Estimates from a network trained on simulations:

[ML-DFT (r2SCAN)] NbIr3 on CdSe(0001): specific interfacial energy = 1.46 J m-2
[ML-r2SCAN+rVV10] amorphous Te57Hf21Fe18Zn4 oxide (remark: a learned potential made the glass): modulus of elasticity = 60 GPa
[ML-DFT (r2SCAN)] Li5BS4 [Pmmn]: optical dielectric constant calculated with r2SCAN = 3.75
[ML-hybrid DFT (HSE06)] C₁₃H₁₂F₃N₅ [P1̄]: predicted bandgap = 4.19 eV
[ML-r2SCAN+rVV10] Li₂Si₂GePtN₆ [P1]: predicted bandgap = 1.37 eV
[ML-r2SCAN+rVV10] amorphous Sn65Si16In13Zn6 oxide (remark: a learned potential made the glass): density (d) = 5.92 g cm⁻³
[ML-r2SCAN+U] Hf₂MoO₆ (11̄0) surface [P1̄], from the bulk band edges: VBM depth below vacuum = 6.16 eV
[ML-r2SCAN+rVV10 with HSE06 band edges] Ir₂P(111)/Ge₂As₂Te₅(0001) contact, fit 2 (remark: this method failed a lab check): Schottky barrier Φn = 0.18 eV
[ML-DFT (r2SCAN)] Mo3Mn2Ru4Zn2Ag [Cm]: formation enthalpy = -0.01 eV per atom
[an ML model of a dielectric-dependent hybrid+SOC] LaAl0.5Lu0.5O3/SrGeO3 on PbZr0.25Hf0.75O3(001) (remark: this method failed a lab check): valence band offset ΔEv (positive if lower in the second layer) = 0.03 eV
[ML-r2SCAN+rVV10 with HSE06 band edges] TaO₂(100)/ZnSnSb₂(110) contact (remark: this method failed a lab check): Schottky barrier Φn = 0.28 eV
[ML-DFT (r2SCAN)] Na₂NpZrN₄ [P2/m]: me* = 2.01 mₑ
[ML-DFT (PBEsol)] KLuZrO4 [P-421m]: bulk modulus B = 89 GPa
[ML-hybrid DFT (HSE06)] MnSnF₆ (011̄2) surface [R3̄], from the bulk band edges: VBM depth below vacuum = 8.91 eV
[ML-HSE06+SOC] In0.75Al0.25As/In0.5625Ga0.4375As on InP(110) (remark: this method failed a lab check): conduction band offset ΔEc (positive if lower in the first layer) = -0.25 eV
[ML-DFT (r2SCAN)] solid solution of molybdenum in titanium at a temperature of 600 K: Gibbs energy of GB segregation = -0.41 eV